Output of a DFT surrogate for possibly hypothetical materials (not simulated directly).

| compound | symmetry | method | C66 [GPa] |
|---|---|---|---|
| Zr2PdAu3 | P4mm | ML-r2SCAN | 117 |
| MgNi2Bi4 | Cmcm | ML-r²SCAN+rVV10 | 21 |
| BaRhNbO6 | C2 | ML-r2SCAN | 45 |
| Mg3TiTa4 | P4/mmm | ML-r2SCAN | 51 |
| TlDyP2Se6 | P21 | ML-r²SCAN+rVV10 | 17 |
| Zn4TeSe4 | I4/m | ML-r²SCAN+rVV10 | 21 |
| ZrPt6Ga6 | Immm | ML-r2SCAN | 60 |
| Ti2Co2Ru2ZnGa | P-4m2 | ML-r2SCAN | 70 |
| DyZrSn | I4/mmm | ML-r2SCAN | 74 |
| Ca6Zn5Co6Au2 | Immm | ML-r2SCAN | 36 |
| SrLiLuCdTe4Se | I4/mmm | ML-r²SCAN+rVV10 | 28 |
| Hf3RhAl2 | P4/mmm | ML-r2SCAN | 73 |
| Hf6ZnAl | P4/mmm | ML-r2SCAN | 81 |
| Fe3S2Cl5 | Imm2 | ML-r²SCAN+U+rVV10 | 15 |
| MgZnGa3 | P2_1/m | ML-r2SCAN | 14 |
| Hf5Ge4 | P4_12_12 | ML-r2SCAN | 87 |
| Y3AuS6 | Cmc21 | ML-r2SCAN | 20 |
| YRhPO | P4/nmm | ML-r2SCAN | 102 |
| Ba3Ni2Si4 | C2/m | ML-r2SCAN | 31 |
| ScTi2Al2 | Pmmm | ML-r2SCAN | 94 |
| Ba4Cu2Ni7GeAu2 | Fmmm | ML-r2SCAN | 27 |
| Mg5Ru4Cu | P4/mmm | ML-r2SCAN | 73 |
| PdAs3Te4 | I4/mmm | ML-r²SCAN+rVV10 | 33 |
| CsBa4Si5 | P2_12_12 | ML-r2SCAN | 18 |